Machine-learning estimates, not calculations

Calculations on the B_Zr-Si_Hf pair in Hf0.5Zr0.5O2 in hafnia's polar orthorhombic form, with Hf and Zr in alternate (001) planes with ML-estimated HSE06 yield a binding energy (positive if they attract) (B_Zr(-1) + Si_Hf(-2) → B_Zr–Si_Hf(-3)) of 0.49 eV.
Calculations on a Nb atom occupying an Al site next to Ta replacing an Al atom in corundum (Al2O3) with surrogate HSE06 yield a binding energy (positive if they attract) (Nb_Al(+1) + Ta_Al(+2) → Nb_Al–Ta_Al(+3)) of -0.61 eV.
With estimated HSE06, we obtain for the V_Si-H_i pair in α-quartz SiO2 a reaction energy gain for v_Si(-2) + H_i(+1) → v_Si–H_i(-1) of 4.68 eV.
Calculations on the Mg_Sn substitutional defect with K at an interstitial site as its nearest neighbour in rutile SnO2 with ML-HSE06 yield a binding energy evaluated at the valence band's top of 0.32 eV.
Calculations on Pt on Si's site next to interstitial Cu in silicon with ML-HSE06 yield a binding energy for Pt_Si(-1) + Cu_i(+1) → Pt_Si–Cu_i(0) of 0.85 eV.
With estimated HSE06, we obtain for Sn on Zr's site next to interstitial F in monoclinic ZrO2 (space group P21/c) a pair binding energy for a Fermi level at mid-gap of 0.09 eV.
Calculations on Sc occupying one Cu site paired with an interstitial N atom at nearest-neighbour distance in Cu2O (space group Pn-3m) with ML-HSE06 yield a complex binding energy for total charge +1 of 1.99 eV.
Calculations on Ta substituting for In beside substitutional Si on the In sublattice in zinc-blende InP (space group F-43m) with estimated HSE06 yield a binding energy (positive if they attract) (between neutral defects) of 0.04 eV.
With ML-estimated HSE06, we obtain for the P-on-Si substitution next to Y on the Si sublattice in orthorhombic Si2N2O an energy released by the reaction P_Si(+1) + Y_Si(0) → P_Si–Y_Si(+1) of 0.66 eV.
With surrogate HSE06, we obtain for O on N's site next to Sb on B's site in bulk hexagonal BN a defect-pair binding energy for O_N(0) + Sb_B(0) → O_N–Sb_B(0) of 3.32 eV.
With surrogate HSE06, we obtain for a complex of a single Ca atom replacing In and an extra O atom between lattice sites at nearest-neighbour separation in bixbyite In2O3 an equilibrium binding energy at mid-gap of 0.82 eV.
Calculations on In on the Zn site paired with a N atom at an interstitial site in zinc-blende ZnSe with estimated HSE06 yield a binding energy when E_F lies at the valence band's top of -0.36 eV.
Calculations on the first-neighbour pair formed by a vacant Ge site and the N_Ge substitutional defect in zinc-blende SiGe (space group F-43m) (an ordered alloy) with surrogate HSE06 yield a binding energy in the neutral charge state of 0.99 eV.
With estimated HSE06, we obtain for a nearest-neighbor pair of Mo replacing a Ti atom and Mg substituting for Ti in anatase TiO2 (space group I41/amd) an energy lowering upon pairing, Mg_Ti(-2) + Mo_Ti(+2) → Mg_Ti–Mo_Ti(0) of 0.52 eV.
With surrogate HSE06, we obtain for substitutional Li on the Si site in the first coordination shell of Si on the N sublattice in beta-Si3N4 an association energy for Li_Si(0) + Si_N(+2) → Li_Si–Si_N(+2) of 8.11 eV.
Calculations on one Be atom in an interstitial position paired with one N atom in an interstitial position at nearest-neighbour distance in monoclinic HfO2 with estimated HSE06 yield a binding energy in the neutral charge state of 2.8 eV.